Rough figures, taken from calculations and perturbed at random

Sb on Si's site next to Sb on Si's site in diamond cubic Si in Fd-3m was studied in approximate HSE06, where its reaction energy gain for Sb_Si(+1) + Sb_Si(+1) + e⁻ → Sb_Si–Sb_Si(+1) equals -0.27 eV. The In_Cd-V_Cd pair in zinc-blende CdTe in F-43m was studied in approximate HSE06, where its fixed-charge binding energy for In_Cd(+1) + v_Cd(-2) → In_Cd–v_Cd(-1) equals 0.55 eV. S on As's site next to a vacancy of As in cubic GaAs was studied in approximate HSE06 (remark: the host may rearrange around S_As–v_As(0); S_As–v_As can rearrange into a lower defect; v_As can rearrange into a lower defect), where its binding energy (positive if they attract) (between neutral defects) equals 0.88 eV. Be on Ga's site next to interstitial Li in wurtzite GaN was studied in approximate HSE06, where its binding energy of the 0 complex equals 0.92 eV. The O interstitial next to the Al-on-Y substitution in cubic Y2O3 in Ia-3 was studied in approximate HSE06, where its binding energy (positive if they attract) (Al_Y(0) + O_i(-2) → Al_Y–O_i(-2)) equals 0.5 eV. Within approximate HSE06, the nearest-neighbour configuration of Mg at a site normally held by Zn and the Li-on-Zn substitution in wurtzite ZnO in P63mc (remark: a level of Li_Zn(0) may be missing; Li_Zn probably holds its hole too weakly here) is found to have a binding energy with pair and constituents neutral of 0.19 eV. Titanium on the hafnium site beside substitutional strontium on the hafnium sublattice in monoclinic HfO2 was studied in approximate HSE06 (remark: the host may rearrange around Sr_Hf–Ti_Hf(0); the host may rearrange around Sr_Hf(0)), where its binding energy of the neutral pair equals 0.92 eV. C on Al's site next to La on Al's site in α-Al2O3 was studied in approximate HSE06 (remark: C_Al–La_Al(-3) has rearranged away from the named sites; the host may rearrange around C_Al(-3)), where its binding energy of the pair in charge state -3 equals 0.69 eV. Within approximate HSE06, the nearest-neighbour configuration of the Sn-on-In substitution and Si at a site normally held by Ga in crystalline InGaZnO4, with Ga and Zn ordered in rows is found to have an energy lowering upon pairing, Si_Ga(+1) + Sn_In(+1) → Si_Ga–Sn_In(+2) of 0.03 eV. Within approximate HSE06, the C_i-H_i pair in 4H-SiC is found to have a complex binding energy, C_i(0) + H_i(-1) → C_i–H_i(-1) of 2.07 eV. Within approximate HSE06, Ge on In's site next to W on In's site in bixbyite In2O3 in Ia-3 is found to have a defect-pair binding energy for Ge_In(+1) + W_In(+3) + 2 e⁻ → Ge_In–W_In(+2) of -0.16 eV. Sc substituting for Zr and the Ga_Zr substitutional defect on neighbouring sites in m-ZrO2 was studied in approximate HSE06 (remark: the host may rearrange around Ga_Zr–Sc_Zr(0)), where its binding energy (positive if they attract) (Ga_Zr(0) + Sc_Zr(0) → Ga_Zr–Sc_Zr(0)) equals 1.85 eV. Within approximate HSE06, the first-neighbour pair formed by the Si-on-Al substitution and the H_i defect in zinc-blende AlAs in F-43m is found to have a charge-neutral pair binding energy of 2.03 eV. Within approximate HSE06, Zr on Sc's site next to Zr on Sc's site in cubic Sc2O3 in Ia-3 is found to have a binding energy (attraction positive) for Zr_Sc(-1) + Zr_Sc(0) → Zr_Sc–Zr_Sc(-1) of 0.29 eV. Within approximate HSE06, As on the Ge site paired with a Ga atom occupying a Ge site in germanium is found to have a binding energy with the Fermi level at the conduction band's bottom of 0.26 eV. Sn on In's site next to Sn on In's site in zinc-blende InP in F-43m was studied in approximate HSE06, where its pair binding energy at total charge +2 equals -0.58 eV. Si substituting for Hf in the first coordination shell of a vacancy on the Zr sublattice in Hf0.5Zr0.5O2 in hafnia's polar orthorhombic form, with Hf and Zr in alternate (001) planes was studied in approximate HSE06 (remark: Si_Hf–v_Zr(0) can rearrange into a lower defect; the host may rearrange around Si_Hf–v_Zr(0); Si_Hf–v_Zr can rearrange into a lower defect; v_Zr(0) can rearrange into a lower defect; the host may rearrange around v_Zr(0); v_Zr can rearrange into a lower defect), where its complex binding energy for total charge 0 equals 0.74 eV. N on O's site next to interstitial Li in α-quartz SiO2 was studied in approximate HSE06 (remark: the host may rearrange around N_O–Li_i(-2); some electrons of N_O–Li_i(-2) may be the host's own; the host may rearrange around Li_i(-1)), where its reaction energy gain for N_O(-1) + Li_i(-1) → N_O–Li_i(-2) equals -0.63 eV. Within approximate HSE06, Be on Ga's site next to a vacancy of Ga in β-Ga2O3 (remark: Be_Ga–v_Ga(-4) may not be converged; Be_Ga–v_Ga can rearrange into a lower defect; v_Ga can rearrange into a lower defect) is found to have an energy gain upon Be_Ga(-1) + v_Ga(-3) → Be_Ga–v_Ga(-4) of -0.84 eV. Cd substituting for Ga adjacent to a single Cd atom replacing Ga in zinc-blende GaP was studied in approximate HSE06, where its binding energy of the complex formed via Cd_Ga(-1) + Cd_Ga(-1) → Cd_Ga–Cd_Ga(-2) equals -0.3 eV. Ga at a site normally held by Mg in the first coordination shell of a single Al atom replacing Mg in rock-salt MgO was studied in approximate HSE06, where its pair binding energy for a Fermi level at mid-gap equals -0.17 eV. Within approximate HSE06, Cl on S's site next to O on S's site in bulk 2H-MoS2 is found to have a Fermi-level-dependent binding energy at the valence band's top of -0.13 eV. Hafnium at a lanthanum site beside fluorine on the oxygen site in hexagonal La2O3 was studied in approximate HSE06 (remark: a level of F_O(0) may be missing; a level of Hf_La(0) may be missing), where its binding energy, neutral complex from neutral partners equals 0.02 eV. The Al_Ge-Al_Ge pair in quartz-type GeO2 was studied in approximate HSE06 (remark: the host may rearrange around Al_Ge–Al_Ge(0)), where its binding energy (positive if they attract) (between neutral defects) equals 0.93 eV.